Formula  Method  Remark  Density ρ [g cm⁻³]
a-Si30.9Ca8.7O39.8N20.5  ML-r2SCAN+rVV10  a learned potential made the glass  2.73
a-ITO (Sn:In = 66:34)  ML-r2SCAN+rVV10  a learned potential made the glass  6.69
a-Hf-Si-Al-O (cation ratio Hf:Si:Al = 70:23:7)  ML-r2SCAN+rVV10  a learned potential made the glass  7.41
amorphous Mg76La18Si6 oxide  ML-r2SCAN+rVV10  a learned potential made the glass  3.88
amorphous Ta-doped TiO2 (20 cation % Ta)  ML-r2SCAN+rVV10  a learned potential made the glass  4.93
a-Al34.7La12.4Mg2.5O5N45.4  ML-r2SCAN+rVV10  a learned potential made the glass  4.24
a-(Zn0.87Mg0.13)O  ML-r2SCAN+rVV10  a learned potential made the glass  5.16
amorphous Si45La23Zn23Ti9 oxide  ML-r2SCAN+rVV10  a learned potential made the glass  4.20
osmium-tantalum-boron-phosphorus metallic glass (54 at.% Os, 21 at.% Ta, 17 at.% B and 8 at.% P)  ML-DFT (r2SCAN)  a learned potential made the glass  15.89
a-Sn-In-Si-O (cation ratio Sn:In:Si = 48:42:10)  ML-r2SCAN+rVV10  a learned potential made the glass  6.32
a-(Si0.78Ti0.13Zr0.09)O2  ML-r2SCAN+rVV10  a learned potential made the glass  2.56
a-W-Ca-O (cation ratio W:Ca = 65:35)  ML-r2SCAN+rVV10  a learned potential made the glass  5.32
amorphous Ni42Co22P19B17  ML-DFT (r2SCAN)  a learned potential made the glass  7.50
a-Al21.5Si12.1Y5.2B4.3O29.6N27.3  ML-r2SCAN+rVV10  a learned potential made the glass  3.27
a-Zn-Ge-In-O (cation ratio Zn:Ge:In = 75:21:4)  ML-r2SCAN+rVV10  a learned potential made the glass  5.32
a-Zr-Ba-O (cation ratio Zr:Ba = 59:41)  ML-r2SCAN+rVV10  a learned potential made the glass  5.29
a-In-Ga-Sn-W-O (cation ratio In:Ga:Sn:W = 49:26:16:9)  ML-r2SCAN+rVV10  a learned potential made the glass  6.52
amorphous Si49Sb34Zn17 oxide  ML-r2SCAN+rVV10  a learned potential made the glass  3.88
amorphous Zr70Ti17Al6W7  ML-DFT (r2SCAN)  a learned potential made the glass  6.75
amorphous Ge28Sb5Te46Se21  ML-r2SCAN+rVV10  a learned potential made the glass  5.14
nickel-zirconium-cobalt metallic glass (66 at.% Ni, 22 at.% Zr and 12 at.% Co)  ML-DFT (r2SCAN)  a learned potential made the glass  8.43
amorphous Hf52Al28B20 oxide  ML-r2SCAN+rVV10  a learned potential made the glass  6.79
iron-cobalt-yttrium-boron metallic glass (42 at.% Fe, 31 at.% Co, 22 at.% Y and 5 at.% B)  ML-DFT (r2SCAN)  a learned potential made the glass  6.64
amorphous arsenic-tellurium-selenium (8 at.% As, 26 at.% Te and 66 at.% Se)  ML-r2SCAN+rVV10  a learned potential made the glass  4.75